# Estimates from a network trained on simulations for materials that may not exist (not first-principles results)

ML-r2SCAN predicts that the zirconia–BaNi interface, with 7 interfacial O atoms per nm² (remark: a learned potential made the glass; this method failed a lab check) has a gate electrode EWF of 3.59 eV.